Properties predicted by machine learning for known or invented materials (not calculations)

crystal  space group  case  method  frequency below which heat is carried (50%) [cm-1]
CdSr4S5  Immm  300 K  ML-r2SCAN+rVV10  46.3
Mg4CuO6  R-3c  300 K  ML-r2SCAN+U  100
DySF  P21/c  at 300 K  ML-DFT (r2SCAN)  50.8
C14H14CuIN2O2  Pc  at 300 K  ML-r2SCAN+U+rVV10  36.7
Zn2Fe(VO4)2  P-1  300 K  ML-r2SCAN+U  54.1
CsDyTe2  R-3m  300 K  ML-DFT (r2SCAN)  40.2
Fe2AuGaTe4  I-42m  300 K  ML-r2SCAN+rVV10  25.6
Na2Se2O8  P-1  300 K  ML-DFT (r2SCAN)  46.4
YBHC5N9  P-1  at 300 K  ML-DFT (r2SCAN)  55.2
B6P  R-3m  300 K  ML-DFT (r2SCAN)  143
YP5  P21/m  300 K  ML-DFT (r2SCAN)  65.4
Li2TaVO6  P-1  300 K  ML-r2SCAN+U  58.2
CuAlCr4Se8  F-43m  300 K  ML-r2SCAN+rVV10  43.7
SnTa2O6  Pbcn  300 K  ML-r2SCAN+U  49.0
KLi7Zn8P8  P21/c  at 300 K  ML-DFT (r2SCAN)  42.1
CaHf(BO3)2  R-3c  300 K  ML-DFT (r2SCAN)  68.6
Al2AuGaTe4  I-42m  300 K  ML-r2SCAN+rVV10  49.4
BaAl2Te2S2  Cc  300 K  ML-r2SCAN+rVV10  32.3
LuCoB2O6  Ima2  300 K  ML-r2SCAN+U  70.0
Ag2RbF6  P21/c  at 300 K  ML-DFT (r2SCAN)  36.4
Ba6Sr2In4Sb4Te5S15  Cmc21  at 300 K  ML-r2SCAN+rVV10  27.2
Ba6Ni7F26  Immm  at 300 K  ML-DFT (r2SCAN)  43.9
CuGeON  Pmc21  300 K  ML-DFT (r2SCAN)  70.1
ordered Mg0.75Cd0.25Se  Pmn21  300 K  ML-r2SCAN+rVV10  32.9
Ca2W3O8  P-1  at 300 K  ML-r2SCAN+U  57.1
InGaAu4S6  P4/mmm  300 K  ML-DFT (r2SCAN)  29.4
BaCa2Ga2N4  P-4m2  300 K  ML-DFT (r2SCAN)  62.8
KCePdO3  C2/m  300 K  ML-DFT (r2SCAN)  53.6
SrLa2Al2O7  I4/mmm  300 K  ML-DFT (r2SCAN)  83.5
KNaSmTaO5  P4/nmm  300 K  ML-DFT (r2SCAN)  45.6
Cs2RbCuWSeS4  P21/m  300 K  ML-r2SCAN+rVV10  21.6
NaPrS2  P4/mmm  300 K  ML-r2SCAN+rVV10  55.9